ML-r2SCAN predicts that intermetallic Ag$_{2}$MgSn (space group #11) has a B$_{0}$ of 71 GPa.
ML-r2SCAN+rVV10 with HSE06 band edges predicts that P-4m2 AlInAs2(100) [zincblende (110)] on C2 BaTi2O5(10-1) has a ΔE$_{v}$ (film relative to the substrate) of 2.8 eV.
ML-r2SCAN predicts that amorphous Ge36Sb20Se44 (remark: a learned potential made the glass) has a static relative permittivity of 23.
ML-HSE06 gives diboron trioxide (B$_{2}$O$_{3}$) (space group #7) a predicted band-gap energy of 8.8 eV.
ML-r2SCANh gives AgErMo2O8 (space group I-4) an electronic contribution to the dielectric constant of 4.5.
ML-r2SCAN+rVV10 gives amorphous Sb$_{31}$Se$_{43}$Te$_{26}$ (remark: a learned potential made the glass) a Young modulus of 20 GPa.
ML-r2SCAN gives strontium calcium zinc oxide (Sr$_{3}$Ca$_{5}$ZnO$_{9}$) (space group #11) an effective mass of a hole (m*$_{h}$) of 3.0 m_0.
ML-r2SCAN gives the (001) facet of intermetallic La$_{3}$Sn (space group #59) a work function Φ of 2.8 eV.
ML-HSE06 gives a fluorine atom occupying a sulfur lattice site in sodium copper zirconium sulfide (NaCuZrS$_{3}$) (space group #63) (remark: further charges may be stable) a charge-state transition level (0/+) referenced to the VBM of 1.4 eV.
ML-r2SCAN predicts that amorphous B59Si41 oxynitride with 23% N (remark: a learned potential made the glass) has a static relative permittivity of 4.1.
ML-r2SCAN predicts that ruthenium iridium zinc silicide (Ru$_{3}$IrZn$_{3}$Si$_{2}$) (space group #107) has an enthalpy of formation of -0.4 eV atom⁻¹.
ML-r2SCAN+rVV10 with HSE06 band edges gives BaZnF$_{4}$(010) [Cmc2$_{1}$] with an Ag$_{2}$SiS$_{3}$(001) [P2$_{1}$/c] overlayer a ΔE$_{v}$ (film relative to the substrate) of 3.4 eV.
ML-r2SCAN predicts that intermetallic AcPd$_{3}$Be$_{2}$ (space group #140) has an enthalpy of formation of -0.6 eV atom⁻¹.
ML-r2SCAN predicts that amorphous Si$_{0.51}$Mg$_{0.37}$Sc$_{0.09}$La$_{0.03}$O$_{1.346}$N$_{0.15}$ (remark: a learned potential made the glass) has a predicted bandgap with tail states of 3.7 eV.
ML-r2SCAN predicts that lanthanum potassium indium sulfide (La$_{2}$KInS$_{5}$) (space group #36) (remark: without LO-TO splitting) has a maximum zone-center phonon frequency (no LO-TO splitting) of 346 cm^-1.
ML-r2SCAN+rVV10 predicts that the (101) facet of NaLi$_{2}$SF (space group #140) has a surface energy of 0.6 J/m^2.